Surrogate-model predictions

According to ML-r2SCAN+rVV10, Pnnm CrB4(101) on I-42m Cu2CdSnS4(001) (remark: this method failed a lab check: work of separation) has a work of separation of 1.18 J/m².
According to ML-r2SCAN+rVV10, R-3m Ba3As2O8(0001) on R-3c AlF3(0001) has a work of separation of 0.32 J/m².
According to ML-r2SCAN+rVV10, the OsAl2(001)/Gd2Ti2O7(100) interface has a work of separation of 1.69 J/m².
At the ML-r2SCAN+rVV10 level, the Sr2ZnN2(001)/InGaP2(112) [zincblende (110)] interface shows a work of separation of 0.58 J/m².